Machine-learning estimates, not calculations

| Crystal | Method | Remark | W$_{sep}$ [J m-2] |
|---|---|---|---|
| orthorhombic NiGe(001) covered by rhombohedral Bi$_3$Se$_4$(0001) | estimated r²SCAN+rVV10 | - | 1.2 |
| hexagonal C(0001) covered by cubic LaS(100) | estimated r²SCAN+rVV10 | - | 0.5 |
| sodalite-type Ca$_4$Al$_6$O$_{13}$(100) covered by tetragonal InGaSb$_2$(001) [zincblende (100)] | estimated r²SCAN+rVV10 | - | 0.8 |
| P-6m2 MoP(0001) on I4/mmm Bi2O2Se(112) | estimated r²SCAN+rVV10 | this method failed a lab check: work of separation | 2.7 |
| cubic Rb$_2$SnCl$_6$(100) covered by body-centered tetragonal In(001) | estimated r²SCAN+rVV10 | this method failed a lab check: work of separation | 0.2 |
| body-centered tetragonal In(101) covered by orthorhombic IrSi(101) | estimated r²SCAN+rVV10 | - | 2 |
| rhombohedral KHoS$_2$(0001) covered by cubic Ge(100) | estimated r²SCAN+rVV10 | - | 0.3 |
| monoclinic Sr$_2$B$_2$O$_5$(001) covered by cubic YB$_{12}$(110) | estimated r²SCAN+rVV10 | this method failed a lab check: work of separation | 1.4 |
| cubic ScF$_3$(100) covered by rock-salt MgO(100) | estimated r²SCAN+rVV10 | - | 0.4 |
| hexagonal WC(10-10) covered by tetragonal TaAs(103) | estimated r²SCAN+rVV10 | - | 2.2 |
| cubic PtSn$_2$(111) covered by hexagonal Ti$_2$AlC(0001) | estimated r²SCAN+rVV10 | - | 2.9 |
| P63/mmc Nb2GaC(0001) on F-43m InP(111)A | estimated r²SCAN+rVV10 | this method failed a lab check: work of separation | 3.1 |
| cubic YIr$_2$(100) covered by monoclinic Ni$_3$Sn$_4$(100) | estimated r²SCAN+rVV10 | - | 3.8 |
| orthorhombic VB(010) covered by rock-salt NdSb(100) | estimated r²SCAN+rVV10 | - | 2.4 |
| β-K$_2$SO$_4$(100) covered by tetragonal Cu$_2$CdGeSe$_4$(103) | estimated r²SCAN+rVV10 | - | 0.3 |
| P-3m1 SiTe2(0001) on P63/mmc MoS2(0001) | estimated r²SCAN+rVV10 | this method failed a lab check: work of separation | 0.3 |
| cubic RbAu(100) covered by hexagonal CuAlO$_2$(10-10) | estimated r²SCAN+rVV10 | - | 0.7 |
| cubic CaTe(100) covered by cubic Ca(100) | estimated r²SCAN+rVV10 | this method failed a lab check: work of separation | 0.6 |
| hexagonal Hf(10-10) covered by hexagonal Ti(10-11) | estimated r²SCAN+rVV10 | - | 4 |
| cubic ScF$_3$(100) covered by hexagonal TaSi$_2$(0001) | estimated r²SCAN+rVV10 | this method failed a lab check: work of separation | 0.8 |
| cubic ZrB$_{12}$(100) covered by cubic MgAg(100) | estimated r²SCAN+rVV10 | - | 2.5 |
| cubic ScN(100) covered by trigonal IrGe$_4$(10-11) | estimated r²SCAN+rVV10 | this method failed a lab check: work of separation | 1.5 |
| cubic BaZrO$_3$(100) covered by kesterite Cu$_2$ZnGeTe$_4$(001) | estimated r²SCAN+rVV10 | - | 1.1 |
| Ta(110) on top of BaO-ended BaSnO$_3$(001) | estimated r²SCAN+rVV10 | this method failed a lab check: a work of adhesion's change between two substrates | 1.3 |
| orthorhombic BaI$_2$(101) covered by α-MoGe$_2$(101) | estimated r²SCAN+rVV10 | this method failed a lab check: work of separation | 0.7 |
| rosiaite-type PbSb$_2$O$_6$(10-12) covered by antifluorite K$_2$S(110) | estimated r²SCAN+rVV10 | - | 1.1 |
| hexagonal WSe$_2$(0001) covered by tetragonal CsAgO(101) | estimated r²SCAN+rVV10 | - | 0.2 |
| Ni(111) on top of Li$_2$O(111) | estimated r²SCAN+rVV10 | this method failed a lab check: a work of adhesion's change between two substrates | 0.7 |
| tetragonal BaO$_2$(001) covered by tetragonal PbClF(001) | estimated r²SCAN+rVV10 | - | 0.3 |
| orthorhombic Fe$_3$Al$_2$Si$_4$(010) covered by fcc Ac(111) | estimated r²SCAN+rVV10 | - | 2.6 |
| orthorhombic Ni$_2$Ge(001) covered by D022 NbGa$_3$(101) | estimated r²SCAN+rVV10 | - | 3.5 |
| half-Heusler YNiSb(110) covered by body-centered tetragonal In(110) | estimated r²SCAN+rVV10 | this method failed a lab check: work of separation | 1.5 |